Estimates from a network trained on simulations for real and hypothetical materials (not simulated directly):

ML-r²SCAN predicts that Al8CuNi2 [C2/m] has an imaginary part of the interband dielectric function at 0.75 eV of 54.